Estimated by a model fitted to DFT

compound; method; remark; W_sep [J/m^2]
TcP3(100) (Pnma) with a barium metaplumbate (110) (Imma) overlayer; ML-r²SCAN+rVV10; -; 2.34
Hf5Ge3(10-10) (P63/mcm) with a NdPt2(110) (Fd-3m) overlayer; ML-r²SCAN+rVV10; -; 4.29
Pm-3m YMg(110) on P-62m TaN(11-20); ML-r²SCAN+rVV10; -; 3.31
P6222 NbGe2(10-10) on F-43m BAs(110); ML-r²SCAN+rVV10; this method failed a lab check: work of separation; 2.5